Estimated by a model fitted to DFT

With ML-estimated r2SCAN+rVV10, we obtain for the tetragonal NbIr (101)/hexagonal HfB2 (10-11) interface a work of separation of 4.32 J/m^2.
With ML-estimated r2SCAN+rVV10, we obtain for the tetragonal Pa (110)/cubic TiRe (100) interface a work of separation of 5.84 J/m^2.
Calculations on the cubic Ni3Ge (111)/rhombohedral Ba3Nb2O8 (0001) interface with ML-estimated r2SCAN+rVV10 (remark: this method failed a lab check: work of separation) yield a work of separation of 0.45 J/m^2.
With ML-estimated r2SCAN+rVV10, we obtain for the orthorhombic TiGe2 (001)/rhombohedral SbI3 (0001) interface (remark: this method failed a lab check: work of separation) a work of separation of 0.55 J/m^2.
Calculations on the monoclinic ZnWO4 (010)/trigonal CdAs2O6 (10-10) interface with ML-estimated r2SCAN+rVV10 yield a work of separation of 0.78 J/m^2.
Calculations on the tetragonal Hf3Ge2 (110)/hexagonal ThNi2 (10-11) interface with ML-estimated r2SCAN+rVV10 yield a work of separation of 3.52 J/m^2.
Calculations on the tetragonal InGaP2 (100) [zincblende (110)]/orthorhombic FeAs2 (101) interface with ML-estimated r2SCAN+rVV10 yield a work of separation of 1.36 J/m^2.
With ML-estimated r2SCAN+rVV10, we obtain for P43212 ZnP2(001) on P-3m1 La2O3(0001) a work of separation of 0.79 J/m^2.
Calculations on Pt(111) on Li-ended LiAlO2(101) (γ-LiAlO2 structure) with ML-estimated r2SCAN+rVV10 (remark: this method failed a lab check: a work of adhesion's change between two substrates) yield a work of separation of 0.82 J/m^2.
With ML-estimated r2SCAN+rVV10, we obtain for ZrSi (210) (FeB structure) covered by Mg (0001) (remark: this method has passed no lab check, and failed one on pairs that react) a work of separation of 1.82 J/m^2.
With ML-estimated r2SCAN+rVV10, we obtain for the hexagonal Sc5Ge3 (10-10)/tetragonal TiH2 (101) interface a work of separation of 2.15 J/m^2.
With ML-estimated r2SCAN+rVV10, we obtain for the tetragonal RuO2 (101)/trigonal Ta2N (0001) interface a work of separation of 5.92 J/m^2.
With ML-estimated r2SCAN+rVV10, we obtain for the cubic ThTe (110)/tetragonal PdHg (110) interface a work of separation of 1.88 J/m^2.
Calculations on the cubic HoN (100)/monoclinic MgV2O6 (10-1) interface with ML-estimated r2SCAN+rVV10 yield a work of separation of 1.15 J/m^2.
Calculations on the tetragonal TiAl3 (101)/rhombohedral LiPb (10-11) interface with ML-estimated r2SCAN+rVV10 yield a work of separation of 1.81 J/m^2.
With ML-estimated r2SCAN+rVV10, we obtain for the orthorhombic CrB4 (001)/tetragonal ZnSb2O6 (101) interface (remark: this method failed a lab check: work of separation) a work of separation of 2.48 J/m^2.
Calculations on the orthorhombic NiSi (001)/hexagonal V2AlC (0001) interface with ML-estimated r2SCAN+rVV10 yield a work of separation of 4.37 J/m^2.
With ML-estimated r2SCAN+rVV10, we obtain for the monoclinic NbSe3 (001)/cubic LiI (110) interface (remark: this method failed a lab check: work of separation) a work of separation of 0.28 J/m^2.
Calculations on Ni(001) on TaC(110) (rock salt structure) with ML-estimated r2SCAN+rVV10 (remark: this method has passed no lab check, and failed one on pairs that react) yield a work of separation of 4.76 J/m^2.
Calculations on the cubic HfN (100)/tetragonal YSi2 (001) interface with ML-estimated r2SCAN+rVV10 yield a work of separation of 2.04 J/m^2.
With ML-estimated r2SCAN+rVV10, we obtain for MoN-terminated MoN (11−20) (δ-MoN structure) covered by Li (110) (remark: this method has passed no lab check, and failed one on pairs that react) a work of separation of 2.4 J/m^2.
Calculations on the rhombohedral Bi2Te2Se (0001)/rhombohedral TlBiS2 (0001) interface with ML-estimated r2SCAN+rVV10 yield a work of separation of 0.26 J/m^2.
With ML-estimated r2SCAN+rVV10, we obtain for the trigonal BaZnO2 (10-10)/orthorhombic PdF4 (110) interface a work of separation of 2.91 J/m^2.
Calculations on the cubic Nb3Pt (110)/orthorhombic ZnGeN2 (010) interface with ML-estimated r2SCAN+rVV10 (remark: this method failed a lab check: work of separation) yield a work of separation of 3.38 J/m^2.